Estimates, from a fitted model

# ML-estimated Vickers hardness [GPa]
Eu<sub>3</sub>O<sub>7</sub>Ta = 8.8
SrHf<sub>0.26</sub>Ti<sub>0.74</sub>Fe<sub>0.002</sub>O<sub>3</sub> = 9.9
SrCaO2 = 5.4
As<sub>2</sub>BeSi (I-42d) = 9.9
K2Mn2O5 = 4.52
titanium orthosilicate = 15.0
B<sub>4</sub>F<sub>18</sub>Mg<sub>3</sub> = 3.05
SiTl<sub>3</sub> = 0.59
Na<sub>9</sub>O<sub>6</sub>Tb = 2.59
CPt<sub>3</sub>Y = 5.1
Ta<sub>0.87</sub>W<sub>0.13</sub>C = 18.3
MgSiN<sub>2</sub>Yb<sub>0.016</sub>Er<sub>0.004</sub>O<sub>0.03</sub> = 16.6
Hf1.8Ni2Sn1.2 (P42/mnm) = 8.8
CsKO = 1.06
CoCrFeRu = 2.52
Cr<sub>13</sub>Dy<sub>2</sub> = 6.8
Br<sub>2</sub>CaO<sub>6</sub> = 2.35
CeP<sub>6</sub> = 5.3
NbTi0.94Al0.06Zr = 3.28
Zn<sub>0.2</sub>H<sub>0.8</sub>C = 2.32
Sc2SnO5 = 8.1
Y4Mg2Mn2Ga2O15 = 11.9
Al<sub>2</sub>Zn<sub>2</sub>Zr = 4.51
Ti0.23Zr0.77B2 = 23.5
Zr0.6Nb0.4C = 27.8
CuInTe<sub>4</sub> = 1.83
Zn2FeO3 = 5.0
BaCaGe = 1.76
BHfO<sub>4</sub> = 19.2
O<sub>6</sub>TbY<sub>3</sub> (R-3) = 8.0
B<sub>4</sub>NbTb (Pbam) = 20.8
Mn<sub>2.62</sub>Sn<sub>0.04</sub>Rh<sub>5</sub>B<sub>2</sub> = 6.1